Values estimated by a neural network for known or invented materials (not calculations):

[ML-DFT-r2SCAN] Ir4AgGa7Al8La2Ba2 [P3m1, No. 156]: R(650 nm) = 51.9 %
[ML-r2SCAN with HSE06's shift] amorphous Zn0.74Sr0.26O (remark: a learned potential made the glass; this method failed a lab check): refractive index n at λ = 633 nm = 1.999
[ML-r2SCAN+rVV10 with HSE06 band edges] Al3RhS6 [Fdd2], interstitial H, in the growth that favours it most (remark: further charges may be stable): formation energy at the VBM for charge state -1 = 3.47 eV
[ML-DFT-r2SCAN] CuV2Nb [I4/mmm, No. 139]: ε2^inter(0.5 eV) = 94
[ML-DFT-r2SCAN] Tb5Ni2Bi4 [Pbam]: V/N = 26.0 Å3/atom
[ML-r2SCAN+rVV10] Mg6SbPAu2 [P21/m, No. 11]: elastic tensor component C13 = 41 GPa
[ML-r2SCANh] Mn3Ti2ZrO12 [Imma]: magnetization = 0.005 T
[ML-DFT-r2SCAN] IrCu2 [P21/c]: solar absorptance at zero transmittance = 33.6 %